ML estimates for real and hypothetical materials

[ML-r2SCAN with HSE06 band edges] TaTe₂/SiGe (110) Schottky junction (remark: this method failed a lab check): φ_Bn = 0.6 eV